Estimated by a model fitted to DFT

bixbyite In2O3 in Ia-3, Ge on In's site next to interstitial Cr / surrogate DFT-HSE06 / binding energy of the complex ((Ge<sub>In</sub>-Cr<sub>i</sub>)<sup>1+</sup> from Ge<sub>In</sub><sup>1+</sup> + Cr<sub>i</sub><sup>0</sup>, energy released on pairing): 0.43 eV
h-BN in P63/mmc, Be on B's site next to F on N's site / surrogate DFT-HSE06 / binding energy of the complex ((Be<sub>B</sub>-F<sub>N</sub>)<sup>0</sup> from Be<sub>B</sub><sup>1-</sup> + F<sub>N</sub><sup>1+</sup>, energy released on pairing): 2.51 eV
monoclinic gallium(III) oxide, v<sub>Ga</sub>-F<sub>i</sub> complex / ML-predicted DFT-HSE06 / binding energy of the complex ((v<sub>Ga</sub>-F<sub>i</sub>)<sup>2-</sup> from v<sub>Ga</sub><sup>1-</sup> + F<sub>i</sub><sup>1-</sup>, energy released on pairing): 0.96 eV
silicon-I, I<sub>Si</sub>-Sn<sub>Si</sub> complex / ML-predicted DFT-HSE06 (remark: shallow levels aren't counted) / (3+/2+) CTL above the VBM: 0.39 eV
2H-aluminum nitride, Te<sub>N</sub>-v<sub>Al</sub> complex / ML-DFT-HSE06 / binding energy of the complex (Fermi level at the valence band maximum, energy released on pairing): 5.53 eV
α-Al2O3 in R-3c, Fe on Al's site next to Y on Al's site / ML-estimated DFT-HSE06 / binding energy of the complex ((Fe<sub>Al</sub>-Y<sub>Al</sub>)<sup>1-</sup> from Fe<sub>Al</sub><sup>1-</sup> + Y<sub>Al</sub><sup>0</sup>, energy released on pairing): 0.23 eV
3C-silicon carbide in F-43m, no. 216, diffusion of Si-site Sn via Si vacancies, q=0 / ML-DFT-r2SCAN / migration barrier: 5.51 eV
cubic BAs in F-43m, Mg on B's site next to Sn on B's site / surrogate DFT-HSE06 / binding energy of the complex (neutral defects, energy released on pairing): 2.11 eV